Estimated by a model fitted to DFT

1. monoclinic HfO2, Ca on Hf's site next to Ca on Hf's site: ML-predicted HSE06 binding energy evaluated at the conduction band's bottom -0.78 eV
2. 4H-SiC, Cl on Si's site next to P on C's site: estimated HSE06 (remark: shallow levels aren't counted) transition level for +4/+3 relative to the VBM 0.07 eV
3. β-Ga2O3, vacancy of Ga next to interstitial F: ML-predicted HSE06 pair binding energy at total charge -2 0.96 eV